Machine-learning estimates for known or invented materials (not first-principles results):

| compound | symmetry | method | remark | result |
|---|---|---|---|---|
| hexagonal Hf(10-11)/orthorhombic PtSi(100), coincidence cell 3 | - | ML-r2SCAN+rVV10 | this method failed a lab check | interfacial work of separation 4.38 J m⁻² |
| Al13Rh4(11-1) surface | C2/m, #12 | ML-RPBE | - | RPBE ΔE_ads(*N) -0.94 eV |